Output of a DFT surrogate (not calculations).

ML-r2SCAN run on Zr0.28Al0.27Ti0.26P0.19O1.96 glass (remark: a learned potential made the glass) finished: static dielectric constant = 14
ML-r2SCAN run on Ta0.61Zr0.28Bi0.11O2.25 glass (remark: a learned potential made the glass) finished: static dielectric constant = 21
ML-r2SCAN run on Na0.64Y0.22Si0.14O0.93 glass (remark: a learned potential made the glass) finished: static dielectric constant = 10
ML-r2SCAN run on amorphous In76Al17Ga7 oxide (remark: a learned potential made the glass) finished: static dielectric constant = 15